Estimates from a network trained on simulations for known or invented materials.

formula & space group & system & theory & cutoff frequency for 50% of the phonon heat transport [cm-1] \\
\hline
YWB₄ & Pbam & T = 300 K & ML-DFT (r2SCAN) & 94 \\
LiGe₂N₃ & Cmc2₁ & T = 300 K & ML-DFT (r2SCAN) & 88.7 \\
Ra3SrMg4F16 & Cm & at 300 K & ML-DFT (r2SCAN) & 43.0 \\
LiAg₃Mn₂O₆ & C2/m & T = 300 K & ML-DFT (r2SCAN) & 86.8 \\
monoclinic Rb₂KYF₆ & - & T = 300 K & ML-DFT (r2SCAN) & 34.0 \\
LiCaC₃O₃N₃ & C2/c & T = 300 K & ML-DFT (r2SCAN) & 73.3 \\
CoMgSe₂ & P4̄m2 & T = 300 K & ML-r²SCAN+rVV10 & 42.9 \\
LiLaMo₂O₈ & I4̄ & T = 300 K & ML-DFT (r2SCAN) & 54.9 \\
Zr₂BeCdAg₄S₈ & Cmmm & T = 300 K & ML-DFT (r2SCAN) & 39.0 \\
ZnSnSbAs & Cc & T = 300 K & ML-r²SCAN+rVV10 & 34.8 \\
Ba2CrTaO6 & I4/mmm & at 300 K & ML-r²SCAN+U & 71.4 \\
Ir2CdO5 & Cmc21 & at 300 K & ML-DFT (r2SCAN) & 59.0 \\
RaMn(CO₃)F₂ & P6₃/m & T = 300 K & ML-r²SCAN+U & 46.1 \\
Sc₂GeTe₃Se & R3m & T = 300 K & ML-DFT (r2SCAN) & 37.5 \\
Ca₃Sc₂AlAs₃P₂ & P1̄ & T = 300 K & ML-r²SCAN+rVV10 & 59.3 \\
NaNpO3 & Pnma & at 300 K & ML-r²SCAN+U & 56.8 \\
LaCuB6P2S9 & Cm & at 300 K & ML-DFT (r2SCAN) & 58.7 \\
SrMgSn & Pnma & T = 300 K & ML-DFT (r2SCAN) & 50.4 \\
LaSc(AsS₄)₂ & P4̄2m & T = 300 K & ML-DFT (r2SCAN) & 37.0 \\
BaAl2TeO6 & C2/c & at 300 K & ML-DFT (r2SCAN) & 50.3 \\
La₃MnAlS₇ & P6₃ & T = 300 K & ML-DFT (r2SCAN) & 35.3 \\
SnCoF₆ & R3̄ & T = 300 K & ML-r²SCAN+U & 58.4 \\
RuGeF₆ & R3̄ & T = 300 K & ML-DFT (r2SCAN) & 64.2 \\
RbScW₂O₈ & C2/m & T = 300 K & ML-DFT (r2SCAN) & 58.3 \\